ML-r2SCAN with HSE06's shift gives Sn₀.₅₄P₀.₂₆In₀.₁Hf₀.₁O₂.₀₈ glass (remark: a learned potential made the glass; this method failed a lab check) a predicted Tauc band gap of 3.33 eV.

ML-r2SCAN with HSE06's shift gives amorphous Ge68Se21Te11 (remark: a learned potential made the glass; this method failed a lab check) a predicted Tauc band gap of 0.42 eV.

ML-r2SCAN with HSE06's shift predicts that Ga₀.₁Si₀.₂₉P₀.₆₁ glass (remark: a learned potential made the glass; this method failed a lab check) has a predicted Tauc band gap of 1.73 eV.

ML-r2SCAN with HSE06's shift gives W₀.₉₃B₀.₀₇O₂.₈₉ glass (remark: a learned potential made the glass; this method failed a lab check) a predicted Tauc band gap of 3.93 eV.

ML-r2SCAN with HSE06's shift gives Ta₀.₄₅La₀.₃₅Ti₀.₂O₂.₀₅ glass (remark: a learned potential made the glass; this method failed a lab check) a predicted Tauc band gap of 4.59 eV.

ML-r2SCAN with HSE06's shift gives amorphous Hf66Ti34 oxide (remark: a learned potential made the glass; this method failed a lab check) a predicted Tauc band gap of 4.27 eV.

ML-r2SCAN with HSE06's shift predicts that Hf₀.₄Y₀.₂₅Al₀.₂₁Zr₀.₁₄O₁.₇₇ glass (remark: a learned potential made the glass; this method failed a lab check) has a predicted Tauc band gap of 5.47 eV.

ML-r2SCAN with HSE06's shift predicts that Ga₀.₀₄Ge₀.₀₇Se₀.₈₉ glass (remark: a learned potential made the glass; this method failed a lab check) has a predicted Tauc band gap of 1.49 eV.

ML-r2SCAN with HSE06's shift gives Hf₀.₅₈Si₀.₃₂La₀.₁O₁.₉₅ glass (remark: a learned potential made the glass; this method failed a lab check) a predicted Tauc band gap of 5.84 eV.

ML-r2SCAN with HSE06's shift gives Sn₀.₅₇Al₀.₃₂Li₀.₁₁O₁.₆₈ glass (remark: a learned potential made the glass; this method failed a lab check) a predicted Tauc band gap of 2.92 eV.

ML-r2SCAN with HSE06's shift gives amorphous 60.4ZrO2-35.4TiO2-4.2La2O3 (mol%) (remark: a learned potential made the glass; this method failed a lab check) a predicted Tauc band gap of 4.38 eV.

ML-r2SCAN with HSE06's shift gives Al₀.₄₂Lu₀.₃Hf₀.₁₈Si₀.₁O₁.₆₄ glass (remark: a learned potential made the glass; this method failed a lab check) a predicted Tauc band gap of 5.81 eV.

ML-r2SCAN with HSE06's shift predicts that amorphous Ta90La10 oxide (remark: a learned potential made the glass; this method failed a lab check) has a predicted Tauc band gap of 4.70 eV.

ML-r2SCAN with HSE06's shift gives Zr₀.₅₂Si₀.₄₈O₂ glass (remark: a learned potential made the glass; this method failed a lab check) a predicted Tauc band gap of 5.52 eV.

ML-r2SCAN with HSE06's shift predicts that amorphous Si70Mg30 oxynitride with 33% N (remark: a learned potential made the glass; this method failed a lab check) has a predicted Tauc band gap of 5.34 eV.

ML-r2SCAN with HSE06's shift predicts that amorphous Co91Na9 oxide (remark: a learned potential made the glass; this method failed a lab check) has a predicted Tauc band gap of 3.59 eV.

ML-r2SCAN with HSE06's shift gives silicon zirconium boron oxynitride glass (Zr/(Si+Zr+B) = 0.15, B/(Si+Zr+B) = 0.04, N/(N+O) = 0.3) (remark: a learned potential made the glass; this method failed a lab check) a predicted Tauc band gap of 4.18 eV.

ML-r2SCAN with HSE06's shift gives Nb₀.₄₉Hf₀.₄₃Ti₀.₀₈O₂.₂₅ glass (remark: a learned potential made the glass; this method failed a lab check) a predicted Tauc band gap of 4.25 eV.

ML-r2SCAN with HSE06's shift predicts that Se-Te-As glass (20 at.% Te and 10 at.% As, balance Se) (remark: a learned potential made the glass; this method failed a lab check) has a predicted Tauc band gap of 1.04 eV.

ML-r2SCAN with HSE06's shift gives Sc₀.₃₆Se₀.₆₄ glass (remark: a learned potential made the glass; this method failed a lab check) a predicted Tauc band gap of 2.23 eV.

ML-r2SCAN with HSE06's shift gives Zr₀.₄₆La₀.₃₈Hf₀.₁₆O₁.₈₁ glass (remark: a learned potential made the glass; this method failed a lab check) a predicted Tauc band gap of 5.24 eV.

ML-r2SCAN with HSE06's shift predicts that silicon zinc oxynitride glass (Zn/(Si+Zn) = 0.45, N/(N+O) = 0.11) (remark: a learned potential made the glass; this method failed a lab check) has a predicted Tauc band gap of 4.17 eV.

ML-r2SCAN with HSE06's shift predicts that amorphous B60Ti40 oxide (remark: a learned potential made the glass; this method failed a lab check) has a predicted Tauc band gap of 4.37 eV.

ML-r2SCAN with HSE06's shift gives amorphous Ge43Se32Te25 (remark: a learned potential made the glass; this method failed a lab check) a predicted Tauc band gap of 0.69 eV.

ML-r2SCAN with HSE06's shift predicts that aluminum boron oxynitride glass (B/(Al+B) = 0.3, N/(N+O) = 0.28) (remark: a learned potential made the glass; this method failed a lab check) has a predicted Tauc band gap of 5.23 eV.

ML-r2SCAN with HSE06's shift predicts that amorphous Sc58Si42 oxide (remark: a learned potential made the glass; this method failed a lab check) has a predicted Tauc band gap of 5.88 eV.

ML-r2SCAN with HSE06's shift predicts that amorphous In77W23 oxide (remark: a learned potential made the glass; this method failed a lab check) has a predicted Tauc band gap of 3.31 eV.

ML-r2SCAN with HSE06's shift gives Ti₀.₅₈Te₀.₄₂O₂ glass (remark: a learned potential made the glass; this method failed a lab check) a predicted Tauc band gap of 3.63 eV.

ML-r2SCAN with HSE06's shift predicts that amorphous Ge59Sb4Ti7Se30 (remark: a learned potential made the glass; this method failed a lab check) has a predicted Tauc band gap of 0.67 eV.

ML-r2SCAN with HSE06's shift gives Al₀.₇Zr₀.₁₆B₀.₁₄O₁.₅₈ glass (remark: a learned potential made the glass; this method failed a lab check) a predicted Tauc band gap of 5.60 eV.

ML-r2SCAN with HSE06's shift predicts that aluminum silicon yttrium boron oxynitride glass (Si/(Al+Si+Y+B) = 0.25, Y/(Al+Si+Y+B) = 0.25, B/(Al+Si+Y+B) = 0.05, N/(N+O) = 0.49) (remark: a learned potential made the glass; this method failed a lab check) has a predicted Tauc band gap of 4.41 eV.

ML-r2SCAN with HSE06's shift gives Se-S glass (25 at.% S, balance Se) (remark: a learned potential made the glass; this method failed a lab check) a predicted Tauc band gap of 1.65 eV.